# ML estimates for materials that may not exist (not calculations)

Crystal & Symmetry & Case & Method & Remark & Result \\
\hline
MgFeH$_{44}$C$_{20}$O$_{4}$ & #15 & - & ML-DFT-HSE06 & - & ε$_{s}$ 4.08 \\
Ca0.5Pb0.5Zr0.75Hf0.25O3/BiGa0.75In0.25O3 on SrZr0.5Sn0.5O3(001) & - & - & an ML model of a dielectric-dependent hybrid + SOC & this method failed a lab check & valence band offset E$_{v}$(Ca$_{0.5}$Pb$_{0.5}$Zr$_{0.75}$Hf$_{0.25}$O$_{3}$) − E$_{v}$(BiGa$_{0.75}$In$_{0.25}$O$_{3}$) 0.13 eV \\
SrCaCuF6 & P-31c & - & ML-DFT-r2SCAN & - & electron effective mass m* 48 m₀ \\
In$_{0.375}$Al$_{0.375}$Ga$_{0.25}$As$_{0.8125}$P$_{0.1875}$–In$_{0.5625}$Al$_{0.3125}$Ga$_{0.125}$As heterointerface (substrate: AlSb(001)) & - & - & ML-HSE06 + SOC & this method failed a lab check & valence band offset E$_{v}$(In$_{0.375}$Al$_{0.375}$Ga$_{0.25}$As$_{0.8125}$P$_{0.1875}$) − E$_{v}$(In$_{0.5625}$Al$_{0.3125}$Ga$_{0.125}$As) 0.02 eV \\
iron & #194 & diffusion of interstitial Fe, path: the easiest & ML-r2SCAN on a learned potential's paths & - & barrier height for migration 0.32 eV \\
monolayer GeS on a TiTe$_{2}$ electrode & - & - & ML-r2SCAN+rVV10 with HSE06 band edges & this method failed a lab check & Φ$_{Bn}$ 1.79 eV \\
Ca3Ga2O6 & I4/mmm & (101) surface & ML-r2SCAN+rVV10 & - & E$_{surf}$ 1.09 J m-2 \\
Co3Ni30Sb5Rh2 & R3 & - & ML-DFT-r2SCAN & - & compression modulus 196 GPa \\
indium gallium antimonide (InGa$_{2}$Sb$_{3}$) & #186 & - & ML-DFT-r2SCAN & - & high-frequency dielectric constant ε$_{∞}$ (r2SCAN) 15.2 \\
Sr$_{2}$Si$_{3}$O$_{8}$ & #4 & - & ML-DFT-r2SCAN & - & electron effective mass m* 0.50 m₀ \\
KZn2(BO3)Cl2 & R32 & Be on B's site, in the growth that favours it most & ML-r2SCAN with HSE06 band edges & further charges may be stable & formation energy with the Fermi level at midgap 1.46 eV \\
GeSeS$_{3}$ & #57 & - & ML-HSE06 with spin-orbit coupling where it matters, averaged at 300 K, over all directions & - & avg. m$_{h}$* at the HSE06 level 1.33 m₀ \\